Compound  Symmetry  System  Theory  Remark  Result
ZrPt<sub>3</sub> in contact with Ge(001)  -  -  ML-r²SCAN with HSE06 band edges  this method failed a lab check  electron barrier 0.56 eV
a-Si-N (10 at.% N, balance Si, ρ = 2.897 g/cm³)  -  -  ML-r²SCAN+rVV10  a learned potential made the glass  formation energy 0.10 eV/atom
Ag<sub>3</sub>AsO<sub>18</sub>P<sub>2</sub>Te<sub>3</sub>  P312, trigonal  -  ML-r2SCAN  -  mean linear thermal expansion at 300 K 7.5 ppm/K
a-Ge<sub>0.09</sub>As<sub>0.04</sub>Te<sub>0.87</sub>  -  -  ML-r²SCAN with HSE06's shift  a learned potential made the glass; this method failed a lab check  estimated Tauc gap 0.54 eV
V3Ga8Pd  F-43m  -  ML-r2SCAN  -  shear modulus 65 GPa
ZnInNSe  C2/m  -  ML-HSE06 with spin-orbit coupling where it matters, over all directions  -  electron effective mass 0.111 electron masses
As<sub>2</sub>S<sub>6</sub>Ta<sub>9</sub> (10-1)  C2, monoclinic  -  ML-r²SCAN+rVV10  -  work function 4.06 eV
BaNi5P3  Cmcm  (010) surface  ML-r2SCAN  -  work function 2.99 eV
Ca2MnGaO5  Pnma  -  ML-HSE06  -  estimated band gap 2.66 eV
interface of LaAl<sub>x</sub>Sc<sub>1−x</sub>O<sub>3</sub> (x = 0.75) with Sr<sub>0.5</sub>Pb<sub>0.5</sub>Hf<sub>0.75</sub>Sn<sub>0.25</sub>O<sub>3</sub> on SrTiO<sub>3</sub>(001)  -  -  an ML model of a dielectric-dependent hybrid with spin–orbit coupling  this method failed a lab check  electron barrier from the first layer into the second -1.29 eV
amorphous Mg51Si27Al22 oxide  -  -  ML-r2SCAN  a learned potential made the glass  formation energy -2.96 eV/atom
CHf<sub>3</sub>Sb  Cmcm, orthorhombic  -  ML-r2SCAN  -  estimated band gap 0.00 eV